formula	method	remark	result
glassy S45Si55	ML-HSE06	a learned potential made the glass	estimated band gap (tail states excluded) 2.56 eV
glassy Ga24Sb8Te68	ML-HSE06	a learned potential made the glass	estimated band gap (tail states excluded) 1.38 eV
glassy Mg0.67Si0.17Sr0.16OxNy (N/(N+O) = 0.2)	ML-r²SCAN	a learned potential made the glass	estimated Eg including tail states 2.61 eV
glassy Al3Ge5Sb23Se69	ML-HSE06	a learned potential made the glass	estimated band gap (tail states excluded) 1.70 eV
glassy Mg0.73Y0.27O1.135	ML-HSE06	a learned potential made the glass	estimated Eg including tail states 4.51 eV
glassy As28Ge7Sb8Se23Te34	ML-HSE06	a learned potential made the glass	estimated band gap (tail states excluded) 1.60 eV
glassy Si0.63Al0.29Sr0.08OxNy (N/(N+O) = 0.1)	ML-HSE06	a learned potential made the glass	estimated Eg including tail states 4.93 eV
amorphous Si55La36Ti9 oxynitride with 6% N	ML-HSE06	a learned potential made the glass	estimated Eg including tail states 4.40 eV
amorphous Si50Sr26Ta24 oxynitride with 27% N	ML-r²SCAN	a learned potential made the glass	estimated Eg including tail states 2.88 eV
glassy Ti0.49Si0.44Y0.07O1.965	ML-r²SCAN	a learned potential made the glass	estimated Eg including tail states 3.11 eV
amorphous As39Al3Se50Te8	ML-HSE06	a learned potential made the glass	estimated band gap (tail states excluded) 2.02 eV
glassy Si0.54Y0.36Sc0.1OxNy (N/(N+O) = 0.15)	ML-r²SCAN	a learned potential made the glass	estimated Eg including tail states 3.79 eV